Surrogate-model predictions

With ML-r2SCAN+rVV10, we obtain for Nb3B2 (110) deposited on NaI (110) (remark: this method failed a lab check: work of separation) an ideal work of separation (W_sep) of 0.88 J/m2.

Calculations on the OsO2 (101) (rutile structure)–CoAl (110) interface with ML-r2SCAN+rVV10 (remark: this method has passed no lab check, and failed one on pairs that react) yield a separation work of 2.94 J/m2.

Calculations on ZrB12 (111) deposited on BeO (0001)A with ML-r2SCAN+rVV10 (remark: this method failed a lab check: work of separation) yield an ideal work of separation (W_sep) of 3.16 J/m2.

Calculations on Zr (0001) deposited on Ba5Ta4O15 (0001) with ML-r2SCAN+rVV10 (remark: this method failed a lab check: work of separation) yield an ideal work of separation (W_sep) of 2.01 J/m2.

Calculations on ZrB12 (110) deposited on Ni3P (100) with ML-r2SCAN+rVV10 yield an ideal work of separation (W_sep) of 3.75 J/m2.

Calculations on AuBr (001) deposited on FeGa3 (001) with ML-r2SCAN+rVV10 yield an ideal work of separation (W_sep) of 0.41 J/m2.

With ML-r2SCAN+rVV10, we obtain for bcc W (111) deposited on AgScSe2 (0001) (remark: this method failed a lab check: work of separation) an ideal work of separation (W_sep) of 2.14 J/m2.

With ML-r2SCAN+rVV10, we obtain for rhombohedral GeTe (11-20) deposited on LiZnN (110) an ideal work of separation (W_sep) of 0.91 J/m2.

Calculations on Ho (10-10) deposited on Pt2Ge (10-10) with ML-r2SCAN+rVV10 yield an ideal work of separation (W_sep) of 4.16 J/m2.

Calculations on Ir (110) deposited on LaInO3 (110) with ML-r2SCAN+rVV10 (remark: this method failed a lab check: work of separation) yield an ideal work of separation (W_sep) of 2 J/m2.

Calculations on BaNbO3 (100) deposited on AlAs (100) with ML-r2SCAN+rVV10 (remark: this method failed a lab check: work of separation) yield an ideal work of separation (W_sep) of 1.9 J/m2.

Calculations on the MoC (10−11) (tungsten carbide structure)–Ca (111) interface with ML-r2SCAN+rVV10 (remark: this method has passed no lab check, and failed one on pairs that react) yield a separation work of 2.35 J/m2.

With ML-r2SCAN+rVV10, we obtain for P63/mmc Hf(10-10) on Cmcm Nb2B3(010) an ideal work of separation (W_sep) of 4.4 J/m2.

Calculations on Pm-3m KMgH3(110) on I4/mmm Nd2O2Te(103) with ML-r2SCAN+rVV10 yield an ideal work of separation (W_sep) of 0.83 J/m2.

Calculations on Cu (100) deposited on Cu2HgSiS4 (010) with ML-r2SCAN+rVV10 (remark: this method failed a lab check: work of separation) yield an ideal work of separation (W_sep) of 1.2 J/m2.

With ML-r2SCAN+rVV10, we obtain for Sc2C (0001) deposited on Ba2Nb5O9 (001) an ideal work of separation (W_sep) of 2.42 J/m2.

With ML-r2SCAN+rVV10, we obtain for hexagonal MoS2 (0001) deposited on AlPO4 (10-10) an ideal work of separation (W_sep) of 0.21 J/m2.

Calculations on Pd2Si (0001) deposited on Ni5Ge3 (110) with ML-r2SCAN+rVV10 yield an ideal work of separation (W_sep) of 3.23 J/m2.

Calculations on cubic La (110) deposited on TiIr3 (110) with ML-r2SCAN+rVV10 yield an ideal work of separation (W_sep) of 4.46 J/m2.

With ML-r2SCAN+rVV10, we obtain for Cu2ZnGeSe4 (001) deposited on GaP (110) an ideal work of separation (W_sep) of 0.58 J/m2.

With ML-r2SCAN+rVV10, we obtain for Sn (101) deposited on Ca4Sb2O (001) (remark: this method failed a lab check: work of separation) an ideal work of separation (W_sep) of 0.82 J/m2.

Calculations on Au(001) on Nb2O5(110) (B-type pentoxide structure) with ML-r2SCAN+rVV10 (remark: this method failed a lab check: a work of adhesion's change between two substrates) yield a separation work of 0.69 J/m2.

Calculations on P4/mmm K2PdCl4(001) on I-42d SiO2(110) with ML-r2SCAN+rVV10 yield an ideal work of separation (W_sep) of 0.64 J/m2.

Calculations on TaP (001) deposited on Zr (10-11) with ML-r2SCAN+rVV10 yield an ideal work of separation (W_sep) of 4.81 J/m2.